# Properties predicted by machine learning for possibly hypothetical materials (not simulated directly)

With ML-r²SCAN shifted to the HSE06 gap, we obtain for MgBePF (space group P4/nmm) a refractive index at 589 nm (across c) of 2.73.

Calculations on Rb2PbTeO6 (space group R3) with ML-r²SCAN shifted to the HSE06 gap yield a refractive index at 589 nm (across c) of 1.97.

Calculations on CdCl2 (space group P-3m1) with ML-r²SCAN+rVV10 shifted to the HSE06 gap yield a refractive index at 589 nm (across c) of 1.88.

Calculations on Cs2WSF5 (space group I4mm) with ML-r²SCAN+U+rVV10 shifted to the HSE06 gap yield a refractive index at 589 nm (across c) of 1.67.